# Learned estimates of DFT results for possibly hypothetical materials

We ran ML-r2SCAN+U and HSE06 on iron(II) fluoride (P42/mnm) and found that its static dielectric constant κ is 6.51.
We ran ML-r2SCAN+rVV10 on tetragonal BaTe3 (001) on a monoclinic BiVO4 (010) substrate (remark: this method failed a lab check) and found that its ideal work of separation (W_sep) is 0.43 J m-2.
We ran ML-RPBE on a (0 1 1)-oriented surface of TaNb5Mo6 intermetallic (Immm) and found that its RPBE ΔE_ads(*N) is -1.74 eV.
When GaN covered by amorphous La0.8Lu0.2O1.5 is calculated with ML-r2SCAN with hybrid band edges (remark: a learned potential made the glass; this method failed a lab check), the conduction-band offset ΔE_c (insulator relative to the semiconductor) is 1.64 eV.